Calculated results with some random noise added

Hf1 O2 (space group Pca2₁), complex of a Si substitutional on Hf and an O vacancy; approximate DFT-HSE06; E_bind (positive means attraction) for Si_Hf⁻² + V_O⁻² ⇌ (Si_Hf–V_O)⁻⁴ 1.26 eV